crystal & space group & theory & formation energy [eV/atom] \\
\hline
Ga1 Ge2 Na1 Se4 & R$\bar{3}$m, no. 166 & ML-r²SCAN+rVV10 & -0.52 \\
AgSO$_{4}$·H$_{2}$O & P$\bar{1}$, no. 2 & ML-r²SCAN+rVV10 & -1.06 \\
Ag1 Mg14 Zr1 & Amm2, no. 38 & ML-r²SCAN & 0.03 \\
C2 Cu4 Os1 Zn1 Zr18 & Imma, no. 74 & ML-r²SCAN & -0.28 \\
Al7 Se10 & R32, no. 155 & ML-r²SCAN+rVV10 & -0.97 \\
Y6SnSi2Te3 & C2/m & ML-r²SCAN+rVV10 & -1.29 \\
Ba1 S6 Sn5 & C2/m, no. 12 & ML-r²SCAN+rVV10 & -0.76 \\
Bi1 Co3 Ga1 Li5 O10 & R$\bar{3}$m, no. 166 & ML-r²SCAN+U & -1.74 \\
Ag1 La3 Rh8 & R$\bar{3}$m, no. 166 & ML-r²SCAN & -0.51 \\
As4 Be3 Pt1 Sr2 & P$\bar{4}$m2, no. 115 & ML-r²SCAN & -0.72 \\
NiIrCuGe & F-43m & ML-r²SCAN & -0.13 \\
CsPaO3 & Fd-3m & ML-r²SCAN & -3.33 \\